Machine-learning estimates, not calculations

1. P42/mnm NiF2(110) on F-43m ZnS(110): estimated r2SCAN+rVV10 interfacial work of separation 0.37 J/m2
2. film of tetragonal MoO2 (101) on fluorite CaF2 (110): estimated r2SCAN+rVV10 (remark: this method failed a lab check: work of separation) interfacial work of separation 1.28 J/m2